Estimated by a model fitted to DFT

| Crystal | Symmetry | Case | Method | Remark | Result |
|---|---|---|---|---|---|
| diamond cubic Si | Fd-3m | Ag on Si's site next to interstitial Na | surrogate HSE06 | - | pair binding energy for Fermi energy at the conduction band edge (positive if bound) 1.14 eV |
| tetragonal ZrO₂ | - | La interstitial migration, q = +3 | ML-predicted HSE06 | - | migration barrier 2.35 eV |
| theta-Al₂O₃ | - | Si–Nb complex (Si_Al–Nb_Al) | ML-estimated HSE06 | shallow levels aren't counted | donor level (0/+) above Ev 5.6 eV |
| zircon-type HfSiO₄ | - | Fe interstitial migration, q = +4 | ML-r2SCAN | - | migration barrier 0.83 eV |
| GaN | - | H–Be complex (Hᵢ–Be_Ga) | estimated HSE06 | - | pair binding energy for neutral pair from neutral constituents (positive if bound) 4.43 eV |
| ZnO | - | Ni–Cu complex (Ni_Zn–Cu_Zn) | ML-predicted HSE06 | - | pair binding energy for (Cu_Zn-Ni_Zn)⁻ from Cu_Zn⁰ + Ni_Zn⁰ + e⁻ (positive if bound) 0.13 eV |
| 2H-WSe₂ | P6₃/mmc, hexagonal | Li–Mg complex (Liᵢ–Mg_W) | surrogate HSE06 | shallow levels aren't counted | acceptor level (−/0) below Ec 1.23 eV |
| molybdenite (MoS₂) | P6₃/mmc, hexagonal | vacancy–Be complex (V_Mo–Be_Mo) | estimated HSE06 | shallow levels aren't counted | double acceptor level (2−/−) above Ev 0.73 eV |
| monoclinic HfO₂ | - | diffusion of the Se_O-V_O complex, q = +2 | estimated HSE06 | - | migration barrier 2.75 eV |
| β-Ga₂O₃ | - | Si–Mo complex (Si_O–Mo_Ga) | surrogate HSE06 | shallow levels aren't counted | transition level (6+/7+) above Ev 0.72 eV |
| rock-salt ZrN | - | diffusion of the Ga_N-V_N complex | surrogate r2SCAN | - | migration barrier 3.85 eV |
| SiC | P63mc | As migration by the interstitial mechanism, 4H, charge +2 | estimated r2SCAN | - | migration barrier 2.22 eV |